Values estimated by a neural network for materials that may not exist (not first-principles results):

Formula; Space group; Functional; Remark; Estimated band gap [eV]
Ba4Ir4Te11; Pnnm; ML-r²SCAN+U; -; 0.48
CrBiSe3; Pnma, #62; ML-r²SCAN+rVV10; -; 0.80
GdCSbO6; P21/c, #14; ML-r²SCAN; -; 3.70
Ba2YSbO6; R3, #146; ML-r²SCAN; -; 4.56
Sn3AgLa5; P63/mcm, #193; ML-r²SCAN; -; 0.00
Er2GaSe; Cmcm; ML-r²SCAN+rVV10; 4f levels left out; 0.00
AgTiGe2; P-1, #2; ML-r²SCAN; -; 0.00
Sr2NiCu3As4; P-4m2; ML-r²SCAN; -; 0.00
WZr2B2; P4/mbm, #127; ML-GGA-PBEsol; -; 0.00
La2Pd3InZn4; P-4m2; ML-r²SCAN; -; 0.00
PtMg2Te; R-3m, #166; ML-r²SCAN; -; 0.00
Na4Ta2SbAsO12; Fddd; ML-r²SCAN; -; 2.83
Au4Pt4Ru; I4/mmm, #139; ML-r²SCAN; -; 0.00
W3Pb2Te7I6; P31m, #157; ML-r²SCAN+rVV10; -; 0.84
La2C; Cmce; ML-r²SCAN+rVV10; -; 0.00
Lu3Sb2S; P-3m1, #164; ML-r²SCAN; -; 0.00